Learned estimates of DFT results for known or invented materials (not simulated directly).

ML-r²SCAN run on La3Cd9Ga4Cu9Pt3 (space group P4/mmm) finished: formation energy per atom = -0.33 eV/atom
ML-LDA run on AcOBr (actinium oxybromide) (space group P4/nmm), (001)-oriented surface finished: ionization potential = 7.18 eV
ML-r²SCAN run on LaBTe3 (space group P1) finished: compression modulus = 22.0 GPa
ML-r²SCAN run on Ca2Y3Ga2Si9Ir4 (space group C2/c) finished: compression modulus = 127 GPa
ML-r²SCAN run on BaZr on amorphous ZrO2 (remark: a learned potential made the glass; this method failed a lab check) finished: eWF = 3.56 eV
ML-r²SCAN run on MgLa on AlGaN2(10-10) finished: interface energy per unit area = -0.43 J/m²
ML-r²SCAN+U run on Dy4HfMo3O14 (space group R-3) finished: compression modulus = 197 GPa
ML-r²SCAN with HSE06 band edges run on Ti3Be2Zn4Se6S6 (space group Pmn21), zinc vacancy (V(Zn)), defect formation energy minimized over growth conditions (remark: further charges may be stable) finished: defect formation energy E^f for a mid-gap Fermi level = 1.08 eV